## Tm3ScO6 (space group Ia-3)
ML-DFT (r2SCAN) results
static permittivity: 13.7

## KPrSiS4 (space group P21)
ML-r²SCAN and r²SCAN+rVV10 results
static permittivity: 9.4

## Al10As3P7 (space group P4/ncc)
ML-r²SCAN and r²SCAN+rVV10 results
static permittivity: 10.1

## BaSi3GeO9 (space group P321)
ML-DFT (r2SCAN) results
static permittivity: 8.2

## CsCuMoS4 (space group I4/mmm)
ML-DFT (r2SCAN) results
static permittivity: 6.33

## BaBi2O4 (space group Pnma)
ML-r²SCAN+rVV10 results
static permittivity: 26.2

## BaGe(BO3)2 (space group R-3)
ML-DFT (r2SCAN) results
static permittivity: 10.0

## Cs8I3Br5 (space group R-3m)
ML-r²SCAN and r²SCAN+rVV10 results
static permittivity: 5.17

## Rb2Zn3Mo6O16 (space group Amm2)
ML-PBE0 results
static permittivity: 12.3

## Hf3Ni3Sb4 (space group I-43d)
ML-DFT (r2SCAN) results
static permittivity: 45.1

## CaSiSb2N2O11 (space group C2/c)
ML-r²SCAN and r²SCAN+rVV10 results
static permittivity: 12.4

## Pr3Ge2S8Br (space group C2/c)
ML-DFT (r2SCAN) results
static permittivity: 14.4

## K7Mo3O13 (space group P-1)
ML-r²SCAN+U and HSE06 results
static permittivity: 6.8

## Cu2InAlS4 (space group I-4)
ML-DFT (r2SCAN) results
static permittivity: 9.3

## pyrochlore ytterbium stannate
ML-r²SCAN and HSE06 results
static permittivity: 15.6

## GdMoO5 (space group P21/c)
ML-DFT (r2SCAN) results
static permittivity: 10.4